{"formula": "(113)-oriented orthorhombic WNi₂ surface", "sg": "Cmme, no. 67", "xc": "ML-r²SCAN", "electron work function [eV]": 5.03}